Surrogate-model predictions

* monoclinic ZrO2, Cu_Zr-Mo_Zr pair: ML-estimated HSE06 binding energy for E_F pinned at the host's own trapped hole's level -0.01 eV
* monoclinic HfO2, Li_i interstitial beside a Nb_Hf substitution: ML-estimated HSE06 binding energy (positive if they attract) (Nb_Hf(-1) + Li_i(-1) → Nb_Hf–Li_i(-2)) 0.12 eV
* alpha-quartz SiO2 (P3221), Na_Si-Si_i pair: ML-estimated HSE06 energy gain upon Na_Si(0) + Si_i(+2) → Na_Si–Si_i(+2) 4.83 eV
* wurtzite AlN (P63mc), Te_N-N_i complex: surrogate HSE06 binding energy (positive if they attract) (Te_N(+1) + N_i(-1) → Te_N–N_i(0)) 1.24 eV